# Estimates from a network trained on simulations for known or invented materials

| compound | space group | system | theory | remark | result |
|---|---|---|---|---|---|
| tetragonal Zr2TiN4 | #122 | point defect Ti_N | ML-HSE06 | further charges may be stable | donor level (0/+1) above Ev 1.38 eV |
| trigonal Ba3Hf6O12N2 | #147 | - | ML-r²SCAN | - | static εr 20.9 |
| monoclinic MnRuCo4 | #14 | vacancy-mediated Mn self-diffusion, ion charge: 3, path: the easiest | ML-r2SCAN on a learned potential's paths | - | migration energy 1.24 eV |
| Nb6C5 on GaSb(001) | - | - | ML-r2SCAN with HSE06 band edges | this method failed a lab check | Schottky barrier height for electrons 0.33 eV |
| hexagonal Zr2PdP2 | #194 | - | ML-r²SCAN | - | ΔHf -1.25 eV atom⁻¹ |
| hexagonal Co3Al | #194 | (0001) face | ML-r²SCAN | - | work function φ 4.84 eV |
| orthorhombic ZrRuP2 | #63 | (001) face | ML-r2SCAN+rVV10 | - | work function φ 4.45 eV |
| La2Ca2GeO7 | P-421m | - | ML-r²SCAN | - | bulk modulus B 104 GPa |
| monoclinic TaFe6Si3Ge3 | #12 | Fe–Ta antisite pair, charge: 0 | ML-r²SCAN | - | site-exchange energy for two neighboring atoms 1.31 eV |
| tetragonal TlICl4 | #140 | - | ML-r2SCAN+rVV10 | - | predicted band gap Eg 1.90 eV |
| V2O5 | P42/mbc | O and V on each other's sites, charge: 0 | ML-r2SCAN+rVV10 | - | site-exchange energy for two neighboring atoms 5.92 eV |
| orthorhombic YPd5Ru4 | #65 | - | ML-r²SCAN | - | intrinsic resistivity at 300 K 29.5 micro-ohm cm |
| YAsO3 | R3m | - | ML-r²SCAN | without LO-TO splitting | highest-frequency Γ mode without LO–TO splitting 758 cm⁻¹ |
| monoclinic SrPo2 | #11 | neutral point defect V_Sr, μ_Sr at the Sr-rich limit | ML-r2SCAN+rVV10 | - | energy of formation 4.56 eV |
| amorphous SiO2/HfO2 with a mixed-oxide dipole layer (50% Tc, 50% Ti) | - | - | ML-r²SCAN | a learned potential made the glass; this method failed a lab check; the HfO2 is largely crystalline | Vth shift -0.215 V |
| Pnma Sr2Si(100) on Pnma ScAlO3(100) | - | - | ML-r2SCAN+rVV10 with HSE06 band edges | - | valence band lineup (film measured from the substrate) 4.55 eV |
| GaAs | F-43m | Si on Ga's site | ML-HSE06 | further charges may be stable | donor level (0/+1) above Ev 1.37 eV |
| monoclinic SrNiGa | #14 | - | ML-r²SCAN | - | Drude plasma energy ħΩ_p 2.49 eV |
| SiO2(100) [P41212]/Zn3Mo2O9(001) [P21/m] interface | - | - | ML-r2SCAN+rVV10 with HSE06 band edges | - | valence band lineup (film measured from the substrate) -0.84 eV |
| monoclinic Th3As5S | #12 | - | ML-r²SCAN | - | Drude plasma energy ħΩ_p 2.88 eV |
| trigonal Cs2Tm5Ag3Te6S4 | #147 | - | ML-r²SCAN | - | high-frequency dielectric constant ε∞ 6.87 |
| hexagonal zirconium | #194 | dilute Ga impurity | ML-r²SCAN | - | impurity solution energy relative to its pure element -0.88 eV |
| amorphous Si57Mg31La9K3 oxide | - | - | ML-r2SCAN+rVV10 | a learned potential made the glass | mass per unit volume 3.04 g/cc |
| Cs2CdGeTe4 | I-42m | (101) surface | ML-r2SCAN+rVV10 | - | E_surf 0.32 J/m2 |